ML estimates (not simulated directly).

Cs$_{3}$IrO$_{5}$ in C2/m, no. 12 | ML-hybrid DFT (HSE06) | predicted bandgap 1.78 eV
GaP in F-43m, (110) surface | ML-r²SCAN+rVV10 | VBM depth below vacuum 5.55 eV
Heusler Co$_{2}$MnGe(110)/cubic ScPt(110) interface | ML-r²SCAN+rVV10 (remark: this method failed a lab check) | W$_{sep}$ 3.18 J/m²
Mg$_{4}$Ta$_{9}$Sn$_{8}$ in R3, no. 146 | ML-DFT (r2SCAN) | ħω_p 1.82 eV